Within ML-r2SCAN meta-GGA, intermetallic Ca₃Pd₄Al₂ in P6̄m2 is found to have a reflectance (dip in reflectance) of 42.2 %.

Within ML-r2SCAN+U shifted to the HSE06 gap, Li₂CrYF₈ (lithium chromium yttrium fluoride) in I4̄ is found to have a birefringence at long wavelengths of 0.0137.

Zn₁₅BO₁₆ in Cm was studied in ML-r2SCAN meta-GGA, where its states at the Fermi level equals 0.0472 per eV per atom.

Within ML-r2SCAN meta-GGA, NaFrTc₂O₈ (sodium francium technetium oxide) in P3̄m1 is found to have an electron mass (in the ab plane) of 5.4 m_e.